Machine-learning estimates:

Q: What does ML-DFT-r2SCAN give for Ta6RhSc (Pm-3)?
A: The predicted electronic band gap is 0.00 eV.

Task: estimate the ML-DFT-PBEsol result for Mn21Nb2Si36C (P1).
Answer: predicted electronic band gap 0.00 eV